A fitted model's guesses for known or invented materials

ML-r2SCAN+rVV10 with HSE06 band edges gives the point defect Yb(Li) in ScLiSrTe₂Se (#63) (optimal growth conditions for forming the defect) (remark: further charges may be stable) a formation energy with the Fermi level at midgap of 0.3 eV.

ML-r2SCAN with HSE06 band edges gives the point defect Mg(Zr) in PZT 75/25 (Pb₄Zr₃TiO₁₂) (#1) (optimal growth conditions for forming the defect) (remark: further charges may be stable) a formation energy with the Fermi level at midgap of -0.4 eV.